Calculated results with some random noise added

Task: estimate the approximate HSE06 hybrid DFT result for F on O's site next to In on Sn's site in α-SnO (space group P4/nmm).
Answer: binding energy E_b (neutral pair from neutral constituents, positive if bound) 0.56 eV

Q: What does approximate HSE06 hybrid DFT give for La on Ca's site next to La on Ca's site in CaF2 (space group Fm-3m)?
A: The binding energy E_b ((La_Ca–La_Ca)[0] formed from La_Ca[0] + La_Ca[0], positive if bound) is 1.25 eV.

Q: What does approximate HSE06 hybrid DFT give for C on the N site paired with C on the N site in sinoite (disilicon dinitride oxide)?
A: The binding energy E_b ((C_N–C_N)[-2] formed from C_N[-1] + C_N[-1], positive if bound) is -1.18 eV.

Task: estimate the approximate HSE06 hybrid DFT result for Mg on the Si site paired with a Si-on-N antisite in β-silicon nitride (space group P63/m).
Answer: binding energy E_b ((Mg_Si–Si_N)[-2] formed from Mg_Si[-2] + Si_N[0], positive if bound) 0.59 eV

Q: What does approximate HSE06 hybrid DFT give for F on the O site paired with a H interstitial in monoclinic gallium oxide?
A: The binding energy E_b ((F_O–H_i)[0] formed from F_O[+1] + H_i[+1] + 2 e⁻, positive if bound) is 0.38 eV.

Q: What does approximate HSE06 hybrid DFT give for F on O's site next to a vacancy of Y in cubic Y2O3 (space group Ia-3) (remark: the host may rearrange around F_O–v_Y(+2); the host may rearrange around v_Y(+1))?
A: The binding energy E_b ((F_O–V_Y)[+2] formed from F_O[+1] + V_Y[+1], positive if bound) is 1.32 eV.

Task: estimate the approximate HSE06 hybrid DFT result for Y on the Hf site paired with a H interstitial in ferroelectric orthorhombic hafnium oxide.
Answer: binding energy E_b (neutral pair from neutral constituents, positive if bound) 5.38 eV

Task: estimate the approximate HSE06 hybrid DFT result for Al on the Si site paired with Ge on the Si site in 4H-silicon carbide.
Answer: binding energy E_b ((Al_Si–Ge_Si)[0] formed from Al_Si[0] + Ge_Si[0], positive if bound) -0.17 eV

Task: estimate the approximate HSE06 hybrid DFT result for Ga on the Mg site paired with Ti on the Mg site in magnesium oxide (MgO).
Answer: binding energy E_b ((Ga_Mg–Ti_Mg)[+1] formed from Ga_Mg[+1] + Ti_Mg[0], positive if bound) -0.05 eV

Q: What does approximate HSE06 hybrid DFT give for Si on the Ga site paired with Si on the Ga site in gallium arsenide (GaAs)?
A: The binding energy E_b (Fermi energy at the valence band edge, positive if bound) is 0.03 eV.

Task: estimate the approximate HSE06 hybrid DFT result for Sn on the In site paired with a vacancy on the In sublattice in indium phosphide (InP) (remark: Sn_In–v_In(+1) can rearrange into a lower defect; Sn_In–v_In can rearrange into a lower defect; v_In(0) can rearrange into a lower defect; the host may rearrange around v_In(0); v_In can rearrange into a lower defect).
Answer: binding energy E_b (Fermi energy at the valence band edge, positive if bound) 0.09 eV

Q: What does approximate HSE06 hybrid DFT give for Li on Zn's site next to Li on Zn's site in InGaZnO4 (space group P2/m) (an ordered alloy)?
A: The binding energy E_b (Fermi energy at mid-gap, positive if bound) is -0.3 eV.

Q: What does approximate HSE06 hybrid DFT give for O on P's site next to interstitial H in zinc-blende GaP (space group F-43m)?
A: The binding energy E_b ((O_P–H_i)[0] formed from O_P[+1] + H_i[-1], positive if bound) is 1.86 eV.

Q: What does approximate HSE06 hybrid DFT give for La on Zr's site next to a vacancy of O in monoclinic ZrO2 (space group P21/c)?
A: The binding energy E_b ((La_Zr–V_O)[0] formed from La_Zr[-1] + V_O[+1], positive if bound) is 0.73 eV.

Q: What does approximate HSE06 hybrid DFT give for Si on the Al site paired with a N self-interstitial in aluminum nitride (AlN)?
A: The binding energy E_b ((Si_Al–N_i)[0] formed from Si_Al[+1] + N_i[-1], positive if bound) is 1.26 eV.

Task: estimate the approximate HSE06 hybrid DFT result for N on O's site next to Zr on Al's site in α-Al2O3 (space group R-3c).
Answer: binding energy E_b ((N_O–Zr_Al)[-2] formed from N_O[-1] + Zr_Al[-1], positive if bound) -0.8 eV